Estimates for ideal, clean interfaces

crystal, method, remark, separation work [J m-2]
R-3 MgTiO3(0001) on Fm-3m CaF2(111), estimated r²SCAN+rVV10, -, 0.63
molybdenum disulfide (0001) (P6₃/mmc)/Ba₂HfS₄(110) (I4/mmm) junction, estimated r²SCAN+rVV10, -, 0.22
niobium triselenide (001) (P2₁/m)/cesium lead fluoride (100) (Pm3̄m) junction, estimated r²SCAN+rVV10, this method failed a lab check: work of separation, 0.37
Mo₂GaC(101̄0) (P6₃/mmc)/ruthenium aluminide (110) (Pm3̄m) junction, estimated r²SCAN+rVV10, -, 2.75
P-6m2 ZrTe(10-10) on Cmcm V2B3(111), estimated r²SCAN+rVV10, -, 1.14
titanium diantimonide (101) (I4/mcm)/Na₂PtO₂(011) (Immm) junction, estimated r²SCAN+rVV10, this method failed a lab check: work of separation, 0.9
TmTl(100) (Pm3̄m)/bismuth vanadate (010) (Pbcn) junction, estimated r²SCAN+rVV10, this method failed a lab check: work of separation, 3.29
hafnium(0001) (P6₃/mmc)/tungsten disilicide (001) (I4/mmm) junction, estimated r²SCAN+rVV10, -, 4.47
titanium monosilicide (210) (Pnma)/neodymium orthoborate (101) (Pnma) junction, estimated r²SCAN+rVV10, this method failed a lab check: work of separation, 1.1
Im-3m K(110) on P21/c Sr2B2O5(101), estimated r²SCAN+rVV10, this method failed a lab check: work of separation, 0.54
palladium monogermanide (101) (Pnma)/iridium monosilicide (011) (Pnma) junction, estimated r²SCAN+rVV10, -, 2.49
ruthenium diboride (001) (Pmmn)/tungsten carbide (101̄1) (P6̄m2) junction, estimated r²SCAN+rVV10, -, 4
Fm-3m K2S(111) on Fm-3m PbTe(111), estimated r²SCAN+rVV10, -, 0.55
protactinium(110) (I4/mmm)/scandium antimonide (100) (Fm3̄m) junction, estimated r²SCAN+rVV10, -, 2
zirconium digermanide (001) (Cmcm)/mercury polonide (100) (Fm3̄m) junction, estimated r²SCAN+rVV10, -, 1.06
Ti₅Si₄(101) (P4₁2₁2)/Pd₂Ge(101̄0) (P6̄2m) junction, estimated r²SCAN+rVV10, -, 3.47